Machine-learning estimates for materials that may not exist (not first-principles results).

- CrVO4-type AlPO4, (021) face, from the bulk band edges: ML-r²SCAN valence band maximum below the vacuum level 8.96 eV
- AuPdMg4 (C2/c): ML-r²SCAN plasma energy 5.40 eV
- AlGaMg3Te4 (P-1), (1-10) face, from the bulk band edges: ML-HSE06 valence band maximum below the vacuum level 4.86 eV
- Al9Ni2Mg3 (Immm), (100) face: ML-r2SCAN+rVV10 surface formation energy 1.19 J/m2
- Be2NiTi2 (R-3m): ML-r²SCAN predicted band-gap energy 0.00 eV
- orthorhombic CsO(010) grown on tetragonal SnO2(100), lattice match 2: ML-r2SCAN+rVV10 with HSE06 band edges valence band offset ΔEv (positive if lower in SnO2) 2.95 eV
- SnGe2As6Pb3 (I-42d), lead–arsenic anti-site defect pair, charge: 0: ML-r²SCAN ΔE for site exchange of a nearby atom pair 1.04 eV
- a-Ti0.62Si0.31Hf0.07O1.58N0.28: ML-r²SCAN (remark: a learned potential made the glass) predicted band gap Eg including band-tail states 2.31 eV
- amorphous Cu90Zr10 oxide: ML-r²SCAN (remark: a learned potential made the glass) static dielectric constant ε0 15.0
- a-Ga0.85Al0.15O1.35N0.1: ML-HSE06 (remark: a learned potential made the glass) predicted band gap Eg including band-tail states 3.83 eV
- Ag2Cu3Co10Ga3Ti2O25 (C2/c): ML-r²SCAN predicted band-gap energy 0.27 eV
- S18H18Br2V2O2 (P-1): ML-HSE06 predicted band-gap energy 2.79 eV
- Zr3InS6 (P-31m): ML-r²SCAN predicted band-gap energy 0.00 eV
- Pm-3m MgPd(111) on R-3m NaLuS2(0001): ML-r2SCAN+rVV10 (remark: this method failed a lab check) ideal work of separation 0.74 J/m2
- Zn0.1875Cd0.125Mg0.6875S/Zn0.5625Cd0.4375S0.5625Te0.4375 on InP(110): ML-HSE06+SOC (remark: this method failed a lab check) conduction band offset ΔEc (positive if lower in Zn0.1875Cd0.125Mg0.6875S) -0.30 eV
- Pd(111)/YVO4(110) interface: ML-r2SCAN+rVV10 with HSE06 band edges n-type barrier height 0.76 eV
- CsAsO2 (Pbcm), (100) face: ML-r2SCAN+rVV10 valence band maximum below the vacuum level 4.96 eV
- Bi2PdLi (P-3m1): an ML model of the bands' velocities (r2SCAN, with PBEsol's spin-orbit correction) ħω_p (r²SCAN) 5.38 eV
- Pd3Zn4 (I4/mmm): ML-r²SCAN room-temperature resistivity 6.2 micro-ohm cm
- Sn4Ca3SrP4 (R-3): ML-HSE06 predicted band-gap energy 0.07 eV
- IrPuGe2 (Immm), germanium–iridium anti-site defect pair, charge: 0: ML-r²SCAN ΔE for site exchange of a nearby atom pair 1.75 eV
- trigonal CaMg2N2(10-11) grown on monoclinic HgCdO2(11-1), lattice match 2: ML-r2SCAN+rVV10 with HSE06 band edges valence band offset ΔEv (positive if lower in HgCdO2) 1.52 eV
- SnOsRuZr (F-43m): ML-r2SCAN+rVV10 hole effective mass mh* 0.181 m0
- MgZnTe2 (R3m), (11-20) surface: ML-r2SCAN+rVV10 valence band maximum below the vacuum level 5.72 eV
- V on top of a-SiO2: ML-r²SCAN (remark: a learned potential made the glass) unrelaxed W_sep 2.70 J/m2
- monolayer ZrSe3 on Bi(0001): ML-r2SCAN+rVV10 with HSE06 band edges (remark: this method failed a lab check) n-type barrier height 0.41 eV
- Hf6Ce2Ba2Ge2O21 (Amm2): ML-r²SCAN ion-clamped dielectric constant 4.39
- junction between Si1−xGex (x = 0.53125) and GaAs0.125P0.625Sb0.25 on a (001) Si substrate: ML-HSE06+SOC (remark: this method failed a lab check) valence band offset ΔEv (positive if lower in GaAs0.125P0.625Sb0.25) -0.05 eV
- amorphous Al69Ta17Ti8Si6 oxide: ML-r²SCAN (remark: a learned potential made the glass) predicted band gap Eg including band-tail states 3.40 eV
- La3Zn2CdLi3As3P3 (Pmm2): ML-r²SCAN modulus of rigidity 43.5 GPa
- Co21Si7SnB4Ir3 (I-4c2): ML-r²SCAN (remark: without LO-TO splitting) maximum zone-center phonon frequency (no LO-TO splitting) 593 cm⁻¹
- Rb3NaZn2F9 (P-3m1): ML-r²SCAN ΔHf -2.71 eV/atom